Neural-network predictions (not first-principles results):

[ML-r²SCAN] ordered Ba0.25Sr0.75Zn2 (C2): T_lum (film thickness 10 nm) = 27.3 %